crystal; space group; method; imaginary part of the dielectric constant due to interband transitions at 1.5 eV
Pt5Sn12GaSc8Mg9; P-1; ML-DFT (r2SCAN); 25.5
Sn4GaRh3Y2; P-4m2; ML-DFT (r2SCAN); 16.3